Surrogate-model predictions for possibly hypothetical materials:

With ML-DFT (r2SCAN), we obtain for a crystalline TiN gate electrode on a-HfSiO$_4$ (remark: a learned potential made the glass; this method failed a lab check) an effective work function of 3.93 eV.
Calculations on a crystalline TaAlC$_2$ gate electrode on a-HfO$_2$ with ML-DFT (r2SCAN) (remark: a learned potential made the glass; this method failed a lab check) yield an effective work function of 4.41 eV.
With ML-DFT (r2SCAN), we obtain for a Si$_3$Ti gate electrode on a-ZrO$_2$ (remark: a learned potential made the glass; this method failed a lab check) an effective work function of 3.95 eV.
Calculations on crystalline Mo3Be on amorphous ZrO2 with ML-DFT (r2SCAN) (remark: a learned potential made the glass; this method failed a lab check) yield an effective work function of 3.93 eV.